ML estimates for possibly hypothetical materials (not simulated directly)

| Formula | Space group | Theory | Estimated energy gap [eV] |
|---|---|---|---|
| Cu<sub>5</sub>Ni<sub>5</sub>Y<sub>2</sub> | Pmmm | ML-r²SCAN | 0.00 |
| Ti4MnAlN2 | P4/mmm | ML-r²SCAN | 0.00 |